Machine-learning estimates for materials that may not exist.

Sc₄Zn₃Si₈Rh₃ (space group Pnma, #62), (101) facet by ML-r2SCAN => surface energy σ 1.44 J/m^2
TiAg₂Au (space group P4/nmm, #129), (001) facet by ML-r2SCAN => surface energy σ 0.99 J/m^2
Zr2ZnIr3 (space group R-3m), (01-18) surface by ML-r2SCAN => surface energy σ 2.12 J/m^2
TiBeSb (space group P6₃/mmc, #194), (10-13) facet by ML-r2SCAN => surface energy σ 0.63 J/m^2
Ba9Al13FeSn6B (space group F-43m), (110) surface by ML-r2SCAN => surface energy σ 0.65 J/m^2
TiNiSb (space group F-43m), (331) surface by ML-r2SCAN+rVV10 => surface energy σ 1.50 J/m^2
FeMo₃ (space group P4/nmm, #129), (103) facet by ML-r2SCAN => surface energy σ 2.96 J/m^2
GaPtGe (space group Pnma, #62), (100) facet by ML-LDA => surface energy σ 1.17 J/m^2